Estimated by a model fitted to DFT

Formula & Method & Interfacial work of separation [J/m2] \\
\hline
film of trigonal Ta$_{2}$C(0001) on hexagonal PtSb(10-10) & ML-predicted r2SCAN+rVV10 & 3.5 \\
film of hexagonal HfB$_{2}$(10-11) on C15 NdPt$_{2}$(110) & ML-predicted r2SCAN+rVV10 & 3.4 \\